Ca10LaIn2Ir3 (P3m1) by ML-r2SCAN meta-GGA -> wavelength (dip in reflectance) 462 nm
OMn4InC2 (P-6m2) by ML-r2SCAN meta-GGA -> wavelength (dip in reflectance) 457 nm
Ca<sub>5</sub>Y<sub>35</sub>Co<sub>2</sub>Ru<sub>14</sub>Rh<sub>8</sub> (P4mm) by ML-r2SCAN meta-GGA -> wavelength (dip in reflectance) 445 nm
Zr<sub>3</sub>Co<sub>2</sub>Hg (P4/mmm) by ML-r2SCAN meta-GGA -> wavelength (dip in reflectance) 520 nm
AuS (P6<sub>3</sub>/mmc) by ML-r2SCAN meta-GGA -> wavelength (dip in reflectance) 592 nm
SeCaSb<sub>2</sub> (P4/nmm) by ML-r2SCAN+rVV10 -> wavelength (dip in reflectance) 436 nm
Sr8Ag2Au (C2/m) by ML-r2SCAN meta-GGA -> wavelength (dip in reflectance) 527 nm
Sr<sub>3</sub>Sn<sub>2</sub>S<sub>2</sub> (P2<sub>1</sub>/m) by ML-r2SCAN+rVV10 -> wavelength (dip in reflectance) 483 nm
Y<sub>5</sub>Rh<sub>3</sub>Sn<sub>2</sub> (I2<sub>1</sub>3) by ML-r2SCAN meta-GGA -> wavelength (dip in reflectance) 544 nm
Sb<sub>15</sub>Pb<sub>4</sub> (I-43d) by ML-r2SCAN meta-GGA -> wavelength (dip in reflectance) 527 nm
Ni3Au (Cmcm) by ML-r2SCAN+rVV10 -> wavelength (dip in reflectance) 484 nm
ScMgNiFe (F-43m) by ML-r2SCAN meta-GGA -> wavelength (dip in reflectance) 455 nm
Hf<sub>2</sub>MoCu (Fm-3m) by ML-r2SCAN meta-GGA -> wavelength (dip in reflectance) 415 nm
Ca<sub>2</sub>Au<sub>4</sub>Ga<sub>3</sub>Sb (P-4m2) by ML-r2SCAN meta-GGA -> wavelength (dip in reflectance) 457 nm
La<sub>2</sub>YPd<sub>3</sub> (Cmmm) by ML-r2SCAN meta-GGA -> wavelength (dip in reflectance) 536 nm
KMgBi<sub>2</sub> (P4/nmm) by ML-r2SCAN+rVV10 -> wavelength (dip in reflectance) 600 nm
Ba<sub>9</sub>Ca<sub>6</sub>RhF<sub>4</sub> (Imma) by ML-r2SCAN+rVV10 -> wavelength (dip in reflectance) 457 nm
Y10VIrRuRh11 (P-6m2) by ML-r2SCAN meta-GGA -> wavelength (dip in reflectance) 456 nm
La<sub>15</sub>Si<sub>4</sub>Sn<sub>2</sub>P<sub>6</sub> (Cmce) by ML-r2SCAN+rVV10 -> wavelength (dip in reflectance) 528 nm
Hf<sub>2</sub>NiCu<sub>3</sub>Al<sub>2</sub> (P3m1) by ML-r2SCAN meta-GGA -> wavelength (dip in reflectance) 660 nm
CaIn2Al (Cmcm) by ML-r2SCAN meta-GGA -> wavelength (dip in reflectance) 657 nm
Pd6AgBi2 (C2/m) by ML-r2SCAN meta-GGA -> wavelength (dip in reflectance) 493 nm
Zr<sub>5</sub>Sc<sub>6</sub>Si<sub>3</sub>Sb<sub>8</sub> (Immm) by ML-r2SCAN meta-GGA -> wavelength (dip in reflectance) 526 nm
NCu<sub>2</sub>Ga<sub>3</sub> (P4/mmm) by ML-r2SCAN meta-GGA -> wavelength (dip in reflectance) 511 nm